Machine-learning estimates, not calculations

formula, space group, case, method, remark, result
zinc-blende GaP, -, C_P bound to a nearest-neighbour P vacancy with charge +2, ML-predicted r2SCAN, -, diffusion barrier 2.37 eV
InGaZnO4, P2/m, "B on the Ga site paired with a Zn interstitial, an ordered alloy", ML-HSE06, -, binding energy at E_F = the conduction band's bottom 1.37 eV
TiO2, -, "Ni_Ti bound to a nearest-neighbour Ti vacancy, q = +2, anatase", ML-predicted r2SCAN, -, energy barrier for diffusion (excluding formation) 2.35 eV
tetragonal strontium titanium oxide, -, boron substitutional on titanium adjacent to the vanadium interstitial, surrogate HSE06, -, binding energy for B_Ti⁻¹ + vanadium_i⁰ → (B_Ti–vanadium_i)⁻¹ (positive = bound) 0.71 eV
C-type Y2O3, -, 1NN complex of interstitial H with one Ta atom in place of a host Y atom, surrogate HSE06, -, "binding energy, neutral complex from neutral partners 3.67 eV"
"In0.5Ga0.5As, with In and Ga in alternate (001) planes (the real alloy is mostly random)", -, complex of a Sn_Ga substitution and Y replacing an In atom, ML-HSE06, -, binding energy with pair and constituents neutral -0.03 eV
cubic CaF2, -, nearest-neighbor pair of Sb substituting for Ca and Ge in place of one Ca atom, estimated HSE06, shallow levels aren't counted, thermodynamic charge transition level (-1/-3) from the valence band 7.87 eV
HfO2, Pca21, one O atom in an interstitial position directly beside a single Ag atom replacing Hf, ML-HSE06, -, charge-conserving binding energy for Ag_Hf(-2) + O_i(0) → Ag_Hf–O_i(-2) 0.74 eV
sinoite (Si2N2O), -, Li_i interstitial beside Be in place of one Si atom, ML-estimated HSE06, -, association energy for Be_Si(0) + Li_i(+1) → Be_Si–Li_i(+1) 0.78 eV
"hafnon, HfSiO4", -, complex of N in place of one O atom and Ti substituting for Hf, ML-estimated HSE06, -, binding energy of the +2 complex 0.64 eV
bulk 2H-WSe2, -, S_Se-F_i pair, surrogate HSE06, -, binding energy (positive if they attract) (S_Se(0) + F_i(-1) → S_Se–F_i(-1)) 0.11 eV
"Hf0.5Zr0.5O2 in hafnia's polar orthorhombic form, with Hf and Zr in alternate (001) planes", -, nearest-neighbour pair of the Cd_Hf substitutional defect and substitutional Li on the Zr site, ML-predicted HSE06, -, pair binding energy at total charge -3 0.29 eV
wurtzite AlN, -, Y on the Al sublattice in the first coordination shell of Lu at a site normally held by Al, ML-HSE06, shallow levels aren't counted, transition level above valence band (0/-1) 5.47 eV
zinc-blende SiC, -, first-neighbour pair formed by a vacancy left by a missing C atom and P on the Si sublattice, estimated HSE06, -, binding energy for all-neutral constituents 1.38 eV
SiO2, P3221, "gallium migration by the interstitial mechanism, α-quartz, charge -1", estimated HSE06, -, long-range migration barrier 0.65 eV
cassiterite (SnO2), -, In_Sn-Mn_Sn complex, ML-predicted HSE06, -, binding energy (positive if they attract) (Fermi level at the valence band's top) 0.42 eV